At the ML-r2SCAN level, a-Co63Ta9Fe8B20 (remark: a learned potential made the glass; the modulus is about 15% above a fully relaxed glass's) shows a modulus of elasticity in tension of 188 GPa.